Machine-learning estimates, not calculations

Formula & Space group & System & Functional & Remark & Result \\
\hline
monoclinic HfO2 & P21/c, #14 & lutetium substitutional on hafnium adjacent to a silver substitutional on hafnium & ML-estimated HSE & shallow levels aren't counted & transition level above valence band (-1/-2) 1.26 eV \\
monoclinic ZrO2 & P21/c, #14 & gallium substitutional on zirconium adjacent to a barium substitutional on zirconium & ML-estimated HSE & shallow levels aren't counted & transition level above valence band (0/-1) 0.84 eV \\
θ-Al2O3 & C2/m & B on Al's site next to Si on Al's site & ML-estimated HSE & shallow levels aren't counted & transition level above valence band (+1/-1) 5.88 eV \\
cubic C & Fd-3m, #227 & substitutional zinc impurity adjacent to a substitutional germanium impurity & estimated HSE & shallow levels aren't counted & transition level above valence band (0/-1) 3.87 eV \\